ML-r2SCAN+rVV10 gives amorphous Sb65Ti17Al15Zn3 oxide (remark: a learned potential made the glass) a dens. of 5.24 g/cm3.
ML-r2SCAN+rVV10 predicts that amorphous Si50Al32Y18 oxynitride with 40% N (remark: a learned potential made the glass) has a dens. of 3.41 g/cm3.
ML-r2SCAN+rVV10 gives melt-quenched amorphous As26W5Se55Te14 (remark: a learned potential made the glass) a dens. of 4.74 g/cm3.
ML-r2SCAN+rVV10 gives melt-quenched amorphous 44.1Al2O3-21.2Y2O3-30.5HfO2-4.2La2O3 (mol%) (remark: a learned potential made the glass) a dens. of 5.23 g/cm3.
ML-r2SCAN+rVV10 predicts that amorphous Si89Ni11 oxide (remark: a learned potential made the glass) has a dens. of 2.38 g/cm3.
ML-r2SCAN+rVV10 gives amorphous Si44Zr33Ga23 oxide (remark: a learned potential made the glass) a dens. of 3.79 g/cm3.
ML-r2SCAN+rVV10 predicts that amorphous Al46Mo39Na15 oxide (remark: a learned potential made the glass) has a dens. of 3.95 g/cm3.
ML-r2SCAN+rVV10 predicts that melt-quenched amorphous 33.8Al2O3-62.1ZrO2-4.1Ta2O5 (mol%) (remark: a learned potential made the glass) has a dens. of 4.77 g/cm3.
ML-r²SCAN predicts that a-Fe43Co44Hf13 (remark: a learned potential made the glass) has a dens. of 9.59 g/cm3.
ML-r2SCAN+rVV10 predicts that melt-quenched amorphous 76.5SiO2-23.5Na2O (mol%) (remark: a learned potential made the glass) has a dens. of 2.35 g/cm3.
ML-r2SCAN+rVV10 predicts that melt-quenched amorphous Ta0.54Nb0.46O1.466N0.69 (remark: a learned potential made the glass) has a dens. of 6.83 g/cm3.
ML-r2SCAN+rVV10 predicts that melt-quenched amorphous 65.4HfO2-20.1Al2O3-5.7P2O5-8.8MgO (mol%) (remark: a learned potential made the glass) has a dens. of 6.73 g/cm3.
ML-r2SCAN+rVV10 predicts that melt-quenched amorphous Nb0.86Sc0.14O0.486N1.249 (remark: a learned potential made the glass) has a dens. of 5.06 g/cm3.
ML-r2SCAN+rVV10 gives melt-quenched amorphous Si0.86Al0.14O0.754N0.784 (remark: a learned potential made the glass) a dens. of 2.80 g/cm3.
ML-r2SCAN+rVV10 gives amorphous Ga33Sb67 (remark: a learned potential made the glass) a dens. of 5.87 g/cm3.
ML-r2SCAN+rVV10 predicts that melt-quenched amorphous Si0.87Ca0.13O1.075N0.53 (remark: a learned potential made the glass) has a dens. of 2.65 g/cm3.
ML-r2SCAN+rVV10 predicts that melt-quenched amorphous 64.6SiO2-17.7Y2O3-8.9La2O3-8.9ZrO2 (mol%) (remark: a learned potential made the glass) has a dens. of 4.10 g/cm3.
ML-r2SCAN+rVV10 gives melt-quenched amorphous 49.6Y2O3-42.5HfO2-7.9La2O3 (mol%) (remark: a learned potential made the glass) a dens. of 6.42 g/cm3.
ML-r2SCAN+rVV10 gives melt-quenched amorphous 86.4TiO2-13.6Sc2O3 (mol%) (remark: a learned potential made the glass) a dens. of 3.93 g/cm3.
ML-r2SCAN+rVV10 gives melt-quenched amorphous Sb25Ge19Se27Te29 (remark: a learned potential made the glass) a dens. of 5.38 g/cm3.
ML-r2SCAN+rVV10 gives melt-quenched amorphous 63.5MgO-19.8B2O3-16.8GeO2 (mol%) (remark: a learned potential made the glass) a dens. of 3.09 g/cm3.
ML-r2SCAN+rVV10 predicts that melt-quenched amorphous 57.8SnO2-16.3In2O3-21.7HfO2-4.2Ga2O3 (mol%) (remark: a learned potential made the glass) has a dens. of 7.12 g/cm3.
ML-r2SCAN+rVV10 predicts that amorphous Zn41S37Bi22 oxide (remark: a learned potential made the glass) has a dens. of 5.29 g/cm3.
ML-r2SCAN+rVV10 gives amorphous Ge28Te42S30 (remark: a learned potential made the glass) a dens. of 4.40 g/cm3.